Estimates for ideal, clean interfaces

{"compound": "Imm2 Cu2GeTe3(121) on R-3m Ba3P2O8(0001)", "method": "ML-estimated r²SCAN+rVV10", "remark": "this method failed a lab check: work of separation", "work of separation [J/m²]": 0.32}
{"compound": "Nb3Si(110) on MgPd(110)", "method": "ML-estimated r²SCAN+rVV10", "work of separation [J/m²]": 3.16}
{"compound": "YGe3(010) on Mo3Ge(100)", "method": "ML-estimated r²SCAN+rVV10", "work of separation [J/m²]": 3.55}
{"compound": "TmMg(100) on SrPd2(100)", "method": "ML-estimated r²SCAN+rVV10", "work of separation [J/m²]": 2.93}